Neural-network predictions for known or invented materials:

Formula; Space group; Theory; Result
rhombohedral SbWS2; R-3m; ML-r²SCAN; real permittivity ε′ at 633 nm 2.8
tetragonal Ba2MgAu4Si3; P-4m2; ML-r²SCAN; ρλ 17.7 ×10⁻¹⁶ Ω m²